Compound, Symmetry, Method, Conduction-band spin-splitting coefficient α [eV Å]
N9H18P10, P-1, ML-r2SCAN with spin–orbit coupling, 0.0000
Pb2LiTlCl6, R3, ML-r2SCAN with spin–orbit coupling, 1.1075
K3BeNO3Cl4, Cc, ML-r2SCAN with spin–orbit coupling, 0.0489
HgGeP2O8, P21, ML-r2SCAN with spin–orbit coupling, 0.0616
RbTl3Te2, C2/m, ML-r2SCAN with spin–orbit coupling, 0.0000
ZnSiO3, P21/c, ML-r2SCAN with spin–orbit coupling, 0.0000
H3O7UV, P21/c, ML-r2SCAN with spin–orbit coupling, 0.0000
Na2CaHfSe4, P-1, ML-r2SCAN with spin–orbit coupling, 0.0000
C10H18O4Mg, P-1, ML-r2SCAN with spin–orbit coupling, 0.0000
Ge9H11AtO3, P-1, ML-r2SCAN with spin–orbit coupling, 0.0000
Al4YN5, Pmn21, ML-r2SCAN with spin–orbit coupling, 0.0625
ZrSrN2, I41/amd, ML-r2SCAN with spin–orbit coupling, 0.0000